formula; method; remark; Young's modulus [GPa]
a-HfSrOx (Hf:Sr = 85:15); ML-r2SCAN+rVV10; a learned potential made the glass; 129
a-Ta0.64W0.26Mg0.1Ox; ML-r2SCAN+rVV10; a learned potential made the glass; 70
a-In–Ge–Se (44 at.% In, 24 at.% Ge and 32 at.% Se); ML-r2SCAN+rVV10; a learned potential made the glass; 43.9
amorphous Hf69B22Ba9 oxide; ML-r2SCAN+rVV10; a learned potential made the glass; 111